Surrogate-model predictions

ML-predicted HSE06 predicts that the Cl interstitial and Bi occupying one Si site on neighbouring sites in silicon has a binding energy for all-neutral constituents of 0.58 eV.

estimated HSE06 gives a Ni interstitial beside Cu on the Hf site in monoclinic HfO2 (P21/c) (remark: shallow levels aren't counted) a -2/-3 level, VBM-referenced of 4.12 eV.

estimated HSE06 gives interstitial Co next to interstitial F in 4H-SiC a pair binding energy at total charge +2 of 0.41 eV.

ML-predicted HSE06 gives the Se_O-Cu_i complex in α-Al2O3 (remark: shallow levels aren't counted) a depth of the +3/+2 level below the CBM of 6.98 eV.